Wherever a method is named below, the value is a machine-learned estimate of what it would give, not a calculation or measurement. Some random noise has been added.

With exchange and correlation described by estimated HSE06, the binding energy (drop in energy from two distant neutral defects to one neutral pair) for Ge (Fd-3m) with Mg substituting for Ge sitting right next to one Be atom in place of a host Ge atom is 0.7 eV.
For the 1NN complex of Zr occupying one Si site with interstitial Zr in silicon (remark: all defects neutral), estimated HSE06 gives the binding energy as 1.40 eV.
If you need the pair binding energy for interstitial vanadium next to one Cu atom in an interstitial position in SiGe (F-43m) (remark: all defects neutral), estimated HSE06 gives about 0.8 eV.
Estimated HSE06 predicts the sequential binding energy (energy with which the preformed neutral cluster holds one further neutral interstitial) for interstitial F held at a vacancy with two Sb on neighbouring lattice sites in Ge (Fd-3m) to be 1.5 eV.
Going by estimated HSE06, the total binding energy (neutral cluster relative to all its separate neutral parts, positive if bound) for a single BeSeV defect in Ge (Fd-3m) should be about 3.14 eV.
For the interstitial trapping energy (energy before capture minus energy after, neutral charge states throughout) of the Co interstitial held at a single GaV defect in Ge (Fd-3m), estimated HSE06 yields about 3.3 eV.
Result for a vacancy with one Be and two As on neighbouring lattice sites in Ge (Fd-3m), estimated HSE06 level, total binding energy (energy released on assembling the neutral cluster from isolated neutral defects): 3.52 eV.
The estimated HSE06 number for the interstitial-to-cluster binding energy of one Ti atom in an interstitial position held at a vacancy with four Si on neighbouring lattice sites in Ge (remark: all defects neutral) is 3.4 eV.
When a defect pair in Si (Fd-3m) with the Pd-on-Si substitution next to Zn on the Si sublattice is treated with estimated HSE06, the pair binding energy (energy of the isolated neutral defects minus that of the neutral pair) is about 0.9 eV.
Here the neutral complex binding energy for Ru on the Ge sublattice next to the Ca_Ge substitutional defect in Ge is given by estimated HSE06 as 1.7 eV.
The pair binding energy (neutral charge states, negative if unbound) that estimated HSE06 assigns to the Re-on-Ge substitution and the Ru_i defect in adjacent positions in the Ge (Fd-3m) lattice is 2.1 eV.
System: Mg at a site normally held by Si adjacent to the Co_i defect in SiGe, ordered as zinc blende (the real alloy is random); functional: estimated HSE06; neutral-state binding energy: 1.6 eV.
Evaluating the incremental binding energy (separate cluster and interstitial minus the combined complex, all neutral) for the complex formed when one Nb atom in an interstitial position joins the dopant-decorated vacancy Se4V in silicon with estimated HSE06 gives 0.2 eV.
With the estimated HSE06 functional, the binding energy (energy released when two neutral defects form a neutral pair) for Co at a site normally held by Ge with an extra Cr atom between lattice sites as its nearest neighbour in SiGe works out to 2.4 eV.
The binding energy (energy released when two neutral defects form a neutral pair) obtained with estimated HSE06 for the first-neighbour pair formed by Pt at an interstitial site and the Ga-on-Ge substitution in SiGe, ordered as zinc blende (the real alloy is random) is 1.5 eV.
In the case of the nearest-neighbour configuration of an interstitial Cr atom and Cl at a site normally held by Si in Si (Fd-3m), the binding energy (energy released when two neutral defects form a neutral pair) from estimated HSE06 is 1.6 eV.
Estimated HSE06 predicts the defect-pair binding energy for one Nb atom in place of a host Si atom and the Y_Si substitutional defect in adjacent positions in the SiGe lattice (remark: all defects neutral) to be about 1.8 eV.
We consider silicon containing O at an interstitial site attached to the Sn4V complex, for which the estimated HSE06 neutral-interstitial binding energy is 0.0 eV.
